Machine-learning estimates, not calculations

| Formula | Method | Remark | Work of separation [J/m²] |
|---|---|---|---|
| hexagonal NbN (101̄0) grown on ScSb (100) | ML-predicted r2SCAN+rVV10 | - | 1.4 |
| Fd-3m LiGa(110) on Pm-3m CoGa(110) | ML-predicted r2SCAN+rVV10 | - | 2.1 |
| Fd-3m LaNi2(111) on P6322 BaAl2O4(0001) | ML-predicted r2SCAN+rVV10 | this method failed a lab check: work of separation | 2.5 |
| PtSn₂ (110) grown on Ti₃O (101̄0) | ML-predicted r2SCAN+rVV10 | - | 2.7 |
| P4/mmm TiAl(001) on Pnma ZrPtGe(101) | ML-predicted r2SCAN+rVV10 | - | 4.4 |
| P63/mmc PdTe(10-10) on Pm-3m Ti3AlC(100) | ML-predicted r2SCAN+rVV10 | - | 2.1 |
| Fm-3m TaC(100) on P212121 GeF2(100) | ML-predicted r2SCAN+rVV10 | this method failed a lab check: work of separation | 0.9 |
| Ag (100) grown on InS (101) | ML-predicted r2SCAN+rVV10 | this method failed a lab check: work of separation | 1 |
| VP (101̄0) grown on SiC (111)B (F4̄3m) | ML-predicted r2SCAN+rVV10 | this method failed a lab check: work of separation | 2.4 |
| Ge (111) grown on AlP (111)A | ML-predicted r2SCAN+rVV10 | - | 1.6 |
| Pm-3m ScPt3(110) on Fm-3m Ca(100) | ML-predicted r2SCAN+rVV10 | - | 3.8 |
| TiAl (101) grown on SrTe (100) | ML-predicted r2SCAN+rVV10 | this method failed a lab check: work of separation | 1.1 |
| C2/m Ni3Sn4(20-1) on Fd-3m LuIr2(100) | ML-predicted r2SCAN+rVV10 | - | 3.1 |
| Al (111) grown on Hf₃AlN (010) | ML-predicted r2SCAN+rVV10 | - | 3.4 |
| MnPt (110) grown on InP (111)B | ML-predicted r2SCAN+rVV10 | this method failed a lab check: work of separation | 2.3 |
| Ir (001) on a SiO₂ (001) (α-cristobalite type) substrate | ML-predicted r2SCAN+rVV10 | this method failed a lab check: a work of adhesion's change between two substrates | 2.1 |
| P6/mmm LaZn5(0001) on P-6m2 MoC(10-10) | ML-predicted r2SCAN+rVV10 | - | 3.3 |
| NiTe₂ (0001) grown on SrAg₅ (0001) | ML-predicted r2SCAN+rVV10 | - | 1.3 |
| ScAl₃ (111) grown on Ba₂ZnSb₂ (010) | ML-predicted r2SCAN+rVV10 | this method failed a lab check: work of separation | 0.9 |
| Fm-3m NdTe(100) on Pm-3m PbTiO3(100) | ML-predicted r2SCAN+rVV10 | this method failed a lab check: work of separation | 1.3 |
| Fm-3m LaBi(100) on Im-3m V(110) | ML-predicted r2SCAN+rVV10 | - | 2.1 |
| CrB₄ (101) grown on SrWO₄ (001) | ML-predicted r2SCAN+rVV10 | this method failed a lab check: work of separation | 1 |
| WSi₂ (110) grown on PtGe₂ (010) | ML-predicted r2SCAN+rVV10 | - | 2.3 |
| TaP (101) grown on YbHg (111) | ML-predicted r2SCAN+rVV10 | - | 2.2 |
| P63/mmc Nb2GaC(0001) on Pnma BaCO3(100) | ML-predicted r2SCAN+rVV10 | this method failed a lab check: work of separation | 1.5 |
| Ni₂Ge (001) grown on Sb₂Te₂Se (0001) | ML-predicted r2SCAN+rVV10 | this method failed a lab check: work of separation | 1.3 |
| V(110) on LiYF4(101) (scheelite structure) | ML-predicted r2SCAN+rVV10 | this method failed a lab check: a work of adhesion's change between two substrates | 0.8 |
| FeRh (100) grown on RuSi (100) | ML-predicted r2SCAN+rVV10 | this method failed a lab check: work of separation | 4.2 |
| TiB (001) grown on PrMg₂ (111) | ML-predicted r2SCAN+rVV10 | - | 3.1 |
| NbIr (100) grown on Mo₅Si₃ (110) | ML-predicted r2SCAN+rVV10 | - | 4.8 |
| Fe(110) on Li3PO4(010) (lithiophosphate structure) | ML-predicted r2SCAN+rVV10 | this method failed a lab check: a work of adhesion's change between two substrates | 0.8 |
| V₈N (100) grown on TaN (112̄0) (P6̄2m) | ML-predicted r2SCAN+rVV10 | - | 5.4 |